{"formula": "NbW15Cu16", "sg": "No. 5", "case": "(113) facet", "xc": "ML-r2SCAN", "surface energy [J/m2]": 2.50}